These calculated values have been blurred a little, so none is exact.

For Sb replacing As or P at the interface of In0.5Al0.5As grown on InP(001) (0.72 × 10¹⁴ atoms per square centimeter), the shift of the VBO and CBO (In0.5Al0.5As − InP) at the approximate DFT (r2SCAN) level of theory is about 0.0 eV.
The approximate hybrid DFT (HSE06) number for the pair binding energy (EF at the CBM, energy released on pairing) of H_i–B_Ge in zinc-blende SiGe (#216, compositionally ordered alloy) is -0.42 eV.
At the approximate r2SCAN+rVV10 with HSE06 band edges level, the conduction-band offset (PtSSe minus MoTe2) for the 2D heterostructure PtSSe/MoTe2 is -0.2 eV.
In the case of C on O's site next to Lu on Hf's site in monoclinic HfO2 (P21/c) (remark: the host may rearrange around C_O–Lu_Hf(+5); C_O–Lu_Hf(+5) may not be converged), the (5+/3+) thermodynamic transition level above the valence band edge from approximate PBE0 is 2.7 eV.
Question: For Sc on Hf's site next to Sr on Hf's site in HfO2 (Pca21), what is the pair binding energy (EF at midgap, energy released on pairing) in approximate hybrid DFT (HSE06)? Answer: about -0.4 eV.
Within approximate hybrid DFT (HSE06), the pair binding energy (neutral pair from neutral constituents, energy released on pairing) for F_i–Mg_Ga in GaN (remark: Mg_Ga–F_i can rearrange into a lower defect; F_i can rearrange into a lower defect) comes to about 1.81 eV.
With exchange and correlation described by approximate DFT (r2SCAN), the pair binding energy (Ga_As^{•} + Si_As′ → (Ga_As-Si_As)^{×}, energy released on pairing) for Si_As–Ga_As in GaAs is about 0.39 eV.
Turning to W_Hf–S_O in monoclinic HfO2 (#14) (remark: S_O–W_Hf(+8) may not be converged; S_O–W_Hf(+6) may not be converged; the host may rearrange around S_O–W_Hf(+6); the host may rearrange around S_O–W_Hf(+8); a level of S_O–W_Hf may be missing), the approximate hybrid DFT (HSE06) (8+/6+) thermodynamic transition level above the valence band edge amounts to 0.4 eV.
The Ea for diffusion for Cu migration by the vacancy mechanism in Ti (P63/mmc, hcp, on Ti's site, paired with a vacancy of Ti), according to approximate DFT (r2SCAN), is about 2.93 eV.
Checked the approximate r2SCAN+rVV10 with HSE06 band edges valence-band offset (GeO2 minus Te2SO7) for a tetragonal GeO2(100)/Te2SO7(010) stack and got about 0.61 eV.
Evaluating the free energy of grain boundary segregation for Ta in Ti at 850 K with approximate DFT (r2SCAN) gives -0.18 eV.
In this work, the (4+/2+) thermodynamic transition level below the conduction band edge for H_i–V_N in Si2N2O (#36) (remark: v_N–H_i(+4) may not be converged; v_N–H_i can rearrange into a lower defect; at or just beyond a band edge in HSE06) at the approximate PBE0 level is 7.7 eV.
We report the approximate hybrid DFT (HSE06) pair binding energy (neutral pair from neutral constituents, energy released on pairing) for Ge_Ga–Fe_Ga in GaN as about 0.4 eV.
Note that the approximate r2SCAN with HSE06 band edges p-type SBH for the NbO/β-Ga2O3(100) interface (remark: this method failed its lab check) is 3.14 eV.
Density functional theory with approximate DFT (r2SCAN) puts the Ea for diffusion for Ga migration by the vacancy mechanism in Cu (Fm-3m, fcc, on Cu's site, paired with a vacancy of Cu) at 1.56 eV.
Note that the approximate DFT (r2SCAN) metastable (1−/2−) thermodynamic transition level above the valence band edge for Mg_Al–F_O in theta-Al2O3 is 5.34 eV.
Entry for Ti-vacancy-assisted migration of Ti-site Sn in anatase TiO2 (#141, net charge -4) (remark: The r2SCAN search in 96 sites also met a path whose top is at only about 2.1 eV): approximate hybrid DFT (HSE06) migration barrier in all three dimensions = 2.73 eV.
